# ML estimates for possibly hypothetical materials (not first-principles results)

formula; symmetry; case; functional; remark; result
CuMgVO4; Cmcm, no. 63; N-on-O substitution; ML-DD-RSH-CAM; further charges may be stable; acceptor ionization energy (0/−) 2.16 eV
Ca2LaInN; P3m1, no. 156; -; ML-r2SCAN+rVV10; -; bulk modulus 49.2 GPa
GaCoSi2Sb4; P-1, no. 2; -; ML-r2SCAN+rVV10; -; formation energy from the elements -0.01 eV atom⁻¹
(001) Cu2CdGeTe2Se2 surface; C2, no. 5; from the bulk band edges; ML-r2SCAN+rVV10; -; ionization energy 4.83 eV